Machine-learning estimates for possibly hypothetical materials (not calculations)

We ran ML-r2SCAN+rVV10 on LiPdS₂ (space group C2/m) and found that its modulus of rigidity (G) is 28.6 GPa.
We ran ML-DFT-r2SCAN on Gd2ErCo19 (space group P63/mmc) and found that its modulus of rigidity (G) is 56 GPa.
We ran ML-DFT-r2SCAN on Lu2HgO4 (space group Fd-3m) and found that its modulus of rigidity (G) is 40.2 GPa.
We ran ML-DFT-r2SCAN on Ta3NbO4(AsO4)4 (space group P21) and found that its modulus of rigidity (G) is 45.4 GPa.
When MnGeO₄ (space group P2/c) is calculated with ML-DFT-r2SCAN, the modulus of rigidity (G) is 144 GPa.
When Sc₂Mn₃Ge (space group Ama2) is calculated with ML-DFT-r2SCAN, the modulus of rigidity (G) is 63 GPa.
We ran ML-DFT-PBEsol on BaSr₁₇ (space group C2/m) and found that its modulus of rigidity (G) is 6.2 GPa.
We ran ML-r2SCAN+rVV10 on sodium tetratitanate (space group P2₁/c) and found that its modulus of rigidity (G) is 43.9 GPa.
When Ti₄WFe₃ (space group Pmma) is calculated with ML-DFT-r2SCAN, the modulus of rigidity (G) is 87 GPa.
We ran ML-DFT-r2SCAN on NaNd₂SbO₆ (space group P2₁/c) and found that its modulus of rigidity (G) is 59 GPa.
When Cu24Ag3Sn4P (space group Amm2) is calculated with ML-DFT-r2SCAN, the modulus of rigidity (G) is 39.4 GPa.
We ran ML-DFT-r2SCAN on MgSnP₂O₇ (space group P1̄) and found that its modulus of rigidity (G) is 32.1 GPa.